- InAlAs (In content 81.25%)/InGaSb (In content 43.75%) on a (001) GaSb substrate: ML-HSE06 + SOC (remark: this method failed a lab check) band offset CBM(In0.4375Ga0.5625Sb) − CBM(In0.8125Al0.1875As) 0.55 eV